Properties predicted by machine learning for known or invented materials.

Calculations on U4Os7Si6 (Im-3m) with ML-r2SCAN yield a compression modulus of 218 GPa.
With ML-r2SCAN, we obtain for Ba3In2O5F2 (I4/mmm) a compression modulus of 93 GPa.
Calculations on Sr6Ge3As4S6O9 (Immm) with ML-r2SCAN+rVV10 yield a compression modulus of 57 GPa.
Calculations on Rb3AgF6 (I4/mmm) with ML-r2SCAN yield a compression modulus of 30.1 GPa.
With ML-PBEsol, we obtain for Ti7YN8 (Fm-3m) a compression modulus of 277 GPa.
Calculations on Zr2HfN (Pm) with ML-r2SCAN yield a compression modulus of 140 GPa.
Calculations on Pd2Te3 (C2/m) with ML-r2SCAN+D4 yield a compression modulus of 63 GPa.
Calculations on SrAu2GaGe (P4/nmm) with ML-r2SCAN yield a compression modulus of 80 GPa.
With ML-r2SCAN, we obtain for Ga4Cr2O9 (P-3c1) a compression modulus of 236 GPa.
Calculations on Rh2ZnIn2 (Immm) with ML-r2SCAN yield a compression modulus of 138 GPa.
With ML-r2SCAN+U, we obtain for Rb14GdCu21Ni2O32 (P-4m2) a compression modulus of 67 GPa.
With ML-r2SCAN, we obtain for copper germanium sulfide (P63/m) a compression modulus of 73 GPa.